Estimated by a model fitted to DFT

With ML-estimated r2SCAN+rVV10, we obtain for Fm-3m Co2MnSi(111) on P63/mmc Al5C3N(0001) (remark: this method failed a lab check: work of separation) a work of separation W_sep of 2.2 J/m².

Calculations on ZrRu(100) on top of W5Si3(100) with ML-estimated r2SCAN+rVV10 yield a work of separation W_sep of 3.7 J/m².

With ML-estimated r2SCAN+rVV10, we obtain for HgIn(01-12) on top of CdAs2O6(10-10) (remark: this method failed a lab check: work of separation) a work of separation W_sep of 1.4 J/m².

With ML-estimated r2SCAN+rVV10, we obtain for Ca(001) bonded to TaN-terminated TaN(11−21) (ε-TaN type) (remark: this method has passed no lab check, and failed one on pairs that react) a work of separation W_sep of 2 J/m².

With ML-estimated r2SCAN+rVV10, we obtain for I41/amd Mo2N(001) on Fm-3m NaBr(100) (remark: this method failed a lab check: work of separation) a work of separation W_sep of 0.6 J/m².

With ML-estimated r2SCAN+rVV10, we obtain for Na(110) bonded to B-terminated aluminium diboride-structured ScB2(0001) (remark: this method has passed no lab check, and failed one on pairs that react) a work of separation W_sep of 2.3 J/m².

With ML-estimated r2SCAN+rVV10, we obtain for P4/mmm CoPt(001) on P-1 HfZrO4(001) [baddeleyite (001)] (remark: this method failed a lab check: work of separation) a work of separation W_sep of 2.1 J/m².

Calculations on WB2(0001) on top of GeSe(100) with ML-estimated r2SCAN+rVV10 (remark: this method failed a lab check: work of separation) yield a work of separation W_sep of 2.7 J/m².